Machine-learning estimates, not calculations

P on the O site paired with a O vacancy in the -1 charge state in rutile TiO2 was studied in estimated r2SCAN, where its diffusion barrier equals 2.59 eV.
As_i, q = -1 in ZrO2 (P42/nmc) (tetragonal) was studied in estimated HSE06, where its migration enthalpy equals 0.99 eV.
Substitutional La on the Ga sublattice diffusing with a Ga vacancy in charge state -3 in zinc-blende GaP was studied in ML-HSE06, where its diffusion barrier equals 2.53 eV.
Within ML-estimated r2SCAN, Sr migration by the vacancy mechanism in Co (P63/mmc) (hcp, on Co's site, paired with a vacancy of Co) is found to have a kinetic barrier to long-range diffusion of 1.46 eV.
B atom at an interstitial site in the +1 charge state in GeO2 (P42/mnm) (rutile) was studied in surrogate HSE06, where its hopping barrier for long-range diffusion equals 1.61 eV.
Interstitially diffusing Al carrying total charge +1 in In2O3 (bixbyite) was studied in estimated r2SCAN, where its diffusion barrier equals 1.41 eV.
The 0 state of the interstitial Ti atom in SiC (P63mc) (4H) was studied in ML-predicted r2SCAN, where its rate-limiting migration barrier equals 2.64 eV.
Ca(i) carrying total charge +2 in BN (F-43m) (zinc-blende) was studied in ML-HSE06, where its activation energy for migration equals 2.1 eV.
Interstitial Ag atoms in the 0 charge state in Ge (diamond-cubic) was studied in estimated r2SCAN, where its energy barrier for diffusion (excluding formation) equals 0.25 eV.
Vacancy-assisted diffusion of substitutional vanadium on carbon sites in CTa (Fm-3m, No. 225) (rock-salt) was studied in estimated r²SCAN, where its migration barrier equals 5.42 eV.
Within ML-estimated HSE06, S migration by the interstitial mechanism in HfZrO4 (Pc) (ordered ferroelectric, charge 0) is found to have a migration energy of 0.91 eV.
Interstitial Pd in charge state 0 in Sc2O3 (Ia-3) (bixbyite) was studied in ML-estimated r2SCAN, where its rate-limiting migration barrier equals 0.91 eV.
Within estimated r2SCAN, Ba migration by the interstitial mechanism in Ga2O3 (C2/m) (β-phase, charge +2) is found to have a rate-limiting migration barrier of 1.02 eV.
Within ML-predicted HSE06, interstitial I atoms carrying total charge -1 in SnO2 (P42/mnm) (rutile) is found to have an energy barrier for diffusion (excluding formation) of 0.69 eV.
Within estimated r2SCAN, Co_int, q = +1 in Al2O3 (θ-phase) is found to have a diffusion barrier of 0.32 eV.
The Sn_Zn-V_Zn pair in charge state -2 in zinc-blende ZnTe was studied in ML-predicted r2SCAN, where its activation energy for migration equals 1.46 eV.
Interstitial S [+1] in orthorhombic Si2N2O was studied in ML-predicted r2SCAN, where its migration enthalpy equals 0.75 eV.
Within surrogate r2SCAN, vacancy-mediated B diffusion in Si (Fd-3m) (diamond-cubic, on Si's site, paired with a vacancy of Si, charge +1) is found to have a migration barrier of 2.13 eV.
Within ML-predicted HSE06, diffusing Ru interstitials in the +2 charge state in C (diamond-cubic) is found to have an activation energy for migration of 2.9 eV.
The Se_O-V_O pair in charge state +2 in HfO2 (Pca21) (polar orthorhombic) was studied in ML-estimated r2SCAN, where its kinetic barrier to long-range diffusion equals 1.89 eV.
Within surrogate r2SCAN, Se(i) with charge -2 in HfSiO4 (zircon-type) is found to have a migration barrier of 0.47 eV.
As in interstitial configuration carrying total charge +5 in tetragonal SrTiO3 was studied in surrogate HSE06, where its migration enthalpy equals 2.44 eV.
Within estimated r2SCAN, Na on Si moving with a neighbouring V_Si in CoSi2 (Fm-3m) (fluorite-type) is found to have a migration barrier of 2.33 eV.
Ti on interstitial sites in the +1 charge state in AlN (P63mc) (wurtzite) was studied in ML-estimated HSE06, where its migration barrier equals 2.17 eV.